Values estimated by a neural network for possibly hypothetical materials (not simulated directly):

With ML-DFT (r2SCAN), we obtain for CaSi2Se5 [Cmce, no. 64] an electron effective mass of 0.85 electron masses.